Surrogate-model predictions

LaPb3(110) (Pm-3m)/Ac(111) (Fm-3m) stack
functional: ML-r2SCAN+rVV10
ideal work of separation: 1.81 J m⁻²